A fitted model's guesses for real and hypothetical materials (not first-principles results)

Calculations on the (310) surface plane of ordered Mg<sub>0.8</sub>Zn<sub>0.2</sub>O (I4/m, tetragonal) with ML-r2SCAN+rVV10 yield an ionization potential (IP) of 5.0 eV.

Calculations on the (01-18) surface plane of ordered K<sub>0.5</sub>Na<sub>0.5</sub>ScTe<sub>2</sub> (R-3m, rhombohedral) with ML-r2SCAN+rVV10 yield an ionization potential (IP) of 4.8 eV.

Calculations on the (10-2) surface plane of Na<sub>5</sub>TiAs<sub>3</sub> (P2<sub>1</sub>/c, monoclinic) with ML-DFT-r2SCAN yield an ionization potential (IP) of 3.1 eV.

Calculations on the (110) surface of LuAsO3 (P21212) with ML-DFT-r2SCAN yield an ionization potential (IP) of 5.9 eV.

With ML-r2SCAN+U+rVV10, we obtain for the (100) surface plane of CuW<sub>2</sub>O<sub>7</sub> (C2/c, monoclinic) an ionization potential (IP) of 8.1 eV.

Calculations on the (001) surface plane of NaKSe (P4/nmm, tetragonal) with ML-DFT-r2SCAN yield an ionization potential (IP) of 3.4 eV.

With ML-r2SCAN+rVV10, we obtain for the (210) surface plane of ordered Zn<sub>0.8</sub>Mg<sub>0.2</sub>Te (I-4, tetragonal) an ionization potential (IP) of 5.6 eV.

With ML-DFT-r2SCAN, we obtain for the (20-1) surface plane of Sc<sub>4</sub>SnO<sub>8</sub> (C2/m, monoclinic) an ionization potential (IP) of 7.7 eV.

Calculations on the (041) surface plane of TlIn<sub>3</sub>H<sub>4</sub>S<sub>8</sub> (C2, monoclinic) with ML-r2SCAN+rVV10 yield an ionization potential (IP) of 6.2 eV.

Calculations on the (001) surface plane of barium fluoride chloride (P4/nmm, tetragonal) with ML-DFT-r2SCAN yield an ionization potential (IP) of 7.7 eV.

With ML-DFT-r2SCAN, we obtain for the (101) surface plane of GdSn<sub>2</sub>TaV<sub>8</sub>O<sub>28</sub> (P-1, triclinic) an ionization potential (IP) of 8.0 eV.

With ML-r2SCAN+rVV10, we obtain for the (010) surface plane of CuInZrSe<sub>2</sub>Te (Cmcm, orthorhombic) an ionization potential (IP) of 4.4 eV.

Calculations on the (111) surface plane of ScZn<sub>7</sub>P<sub>7</sub>S<sub>16</sub> (P4/mmm, tetragonal) with ML-r2SCAN+rVV10 yield an ionization potential (IP) of 5.5 eV.

With ML-DFT-r2SCAN, we obtain for the (011) surface of ZnVO3 (Pnma) an ionization potential (IP) of 5.0 eV.

Calculations on the (01-11) surface plane of SrZn<sub>2</sub>(NH<sub>3</sub>)<sub>2</sub>F<sub>6</sub> (P-3, trigonal) with ML-r2SCAN+rVV10 yield an ionization potential (IP) of 7.0 eV.

Calculations on the (111) surface plane of NaTeO<sub>3</sub> (P-1, triclinic) with ML-DFT-r2SCAN yield an ionization potential (IP) of 6.3 eV.

Calculations on the (010) surface plane of zinc silicate-IV with ML-DFT-r2SCAN yield an ionization potential (IP) of 7.2 eV.

Calculations on the (10-1) surface plane of CaSc<sub>4</sub>Si<sub>5</sub>O<sub>17</sub> (P2<sub>1</sub>/m, monoclinic) with ML-DFT-r2SCAN yield an ionization potential (IP) of 7.0 eV.

With ML-r2SCAN+rVV10, we obtain for the (110) surface plane of Sr<sub>3</sub>SnS<sub>4</sub> (Pm-3m, cubic) an ionization potential (IP) of 3.9 eV.

Calculations on the (10-10) surface of Ga7AlN8 (P3m1) with ML-DFT-r2SCAN yield an ionization potential (IP) of 5.8 eV.

Calculations on the (112) surface plane of SrTi<sub>2</sub>O<sub>5</sub> (Cmcm, orthorhombic) with ML-r2SCAN+rVV10 yield an ionization potential (IP) of 6.1 eV.

Calculations on the (130) surface of CaSc4O7 (Cmcm) with ML-DFT-r2SCAN yield an ionization potential (IP) of 5.1 eV.

With ML-r2SCAN+rVV10, we obtain for the (0001) surface plane of HScW<sub>2</sub>O<sub>8</sub> (P-3m1, trigonal) an ionization potential (IP) of 9.1 eV.

With ML-r2SCAN+rVV10, we obtain for the (010) surface plane of AgCdAlSe<sub>3</sub> (Cm, monoclinic) an ionization potential (IP) of 5.8 eV.